Surrogate-model predictions

Q: What does estimated HSE06 give for a pair made of Ga-site Sn and Ga-site Fe in gallium monoarsenide?
A: The pairing energy (Fe<sub>Ga</sub>[0] + Sn<sub>Ga</sub>[+] ⇌ (Fe<sub>Ga</sub>–Sn<sub>Ga</sub>)[+], isolated defects minus complex) is 0.05 eV.

Task: estimate the ML-predicted r²SCAN result for diffusion of interstitial Mo in aluminum(III) oxide (C2/m, #12) (θ-phase, q = +4).
Answer: migration barrier 1.72 eV

Task: estimate the ML-predicted HSE06 result for a pair made of a N monovacancy and Si-site Sb in disilicon dinitride oxide (Cmc2<sub>1</sub>, #36).
Answer: pairing energy (Sb<sub>Si</sub>[-] + V<sub>N</sub>[-] ⇌ (Sb<sub>Si</sub>–V<sub>N</sub>)[2-], isolated defects minus complex) 1.9 eV

Task: estimate the ML-HSE06 result for Zn on Si's site next to interstitial Cl in diamond cubic Si (Fd-3m).
Answer: pairing energy (Zn<sub>Si</sub>[-] + Cl<sub>i</sub>[+] ⇌ (Zn<sub>Si</sub>–Cl<sub>i</sub>)[0], isolated defects minus complex) 1.36 eV

Task: estimate the surrogate HSE06 result for a pair made of a Si monovacancy and Si-site Be in low quartz (silicon(IV) oxide) (remark: shallow levels aren't counted).
Answer: (+/0) CTL above the VBM 0.57 eV

Task: estimate the ML-r²SCAN result for vacancy-mediated As diffusion on the O sublattice in zirconium(IV) oxide (P2<sub>1</sub>/c, #14) (monoclinic, q = +1).
Answer: migration barrier 2.58 eV

Task: estimate the ML-predicted HSE06 result for a pair made of Co in an interstitial position and Be-site Re in bromellite (beryllium monoxide) (remark: shallow levels aren't counted).
Answer: (5+/4+) CTL above the VBM 1.07 eV

Q: What does ML-estimated HSE06 give for a pair made of Be in an interstitial position and C-site In in 3C-carborundum (F-43m, #216) (remark: shallow levels aren't counted)?
A: The (2+/+) CTL above the VBM is 0.38 eV.

Task: estimate the ML-HSE06 result for a pair made of Sn-site Ti and Sn-site Mo in α-tin(II) oxide (P4/nmm, #129).
Answer: pairing energy (neutral pair from neutral constituents, isolated defects minus complex) -0.01 eV

Task: estimate the surrogate r²SCAN result for diffusion of interstitial Fe in zinc monoxide (q = 0).
Answer: migration barrier 0.71 eV

Task: estimate the ML-predicted HSE06 result for a pair made of N in an interstitial position and O-site C in quartz-type germanium(IV) oxide.
Answer: pairing energy (E<sub>F</sub> = E<sub>v</sub> + E<sub>g</sub>/2, isolated defects minus complex) 3.83 eV

Q: What does ML-predicted HSE06 give for a pair made of Al-site Ge and N-site As in aluminium nitride (remark: shallow levels aren't counted)?
A: The (3+/2+) CTL below the CBM is 5.56 eV.